CdTe/Hg0.125Cd0.875Te interface, (001) orientation, at the in-plane lattice constant of CdTe; ML-HSE06 + spin-orbit coupling (remark: this method failed a lab check); hole barrier from the first layer into the second -0.07 eV
La2O3 (#164), La vacancy diffusion, ion charge: 3, path: the easiest; ML-r2SCAN on a learned potential's paths; migration barrier 2.17 eV
Ba2Mg3F10 (#12), O_F; ML-r2SCAN with HSE06 band edges (remark: further charges may be stable); transition level above valence band (0/-1) 4.43 eV
Bi2Ti4O11 (100)/Gd3BiO3 (100) stack; ML-r2SCAN+rVV10 (remark: this method failed a lab check); work of separation 1.35 J/m²
Al2O3/largely disordered CrHf interface; ML-r²SCAN (remark: a learned potential made the glass; this method failed a lab check); effective work function 3.53 eV
TaNb4Mo5 (P4/mmm), (001) surface; ML-r²SCAN; work function 3.64 eV
RaBiO3 (#1); ML-r²SCAN; electronic permittivity by r2SCAN 7.30
CuBS2 (110)/SrWO4 (112) heterointerface; ML-r2SCAN+rVV10 with HSE06 band edges; valence offset (film less substrate) 3.05 eV